# Properties predicted by machine learning for materials that may not exist

| compound | space group | functional | remark | result |
|---|---|---|---|---|
| Al₅SbSi₂Te₄ | C2/m, monoclinic | ML-r²SCAN+rVV10 | - | hole mass 0.57 m_e |
| ZrTa₂Ga₅ | P-3m1, trigonal | ML-r2SCAN | - | estimated band gap 0.00 eV |
| ZrN(100) on Zn₂SnO₄(010) [spinel (110)] | - | ML-r²SCAN+rVV10 | this method failed a lab check | work of separation 3.26 J/m² |
| amorphous Si₀.₈₂Al₀.₁₃Y₀.₀₅O₀.₅₀₅N₀.₉₃₇ | - | ML-r²SCAN+rVV10 | a learned potential made the glass | density 3.05 g/cm³ |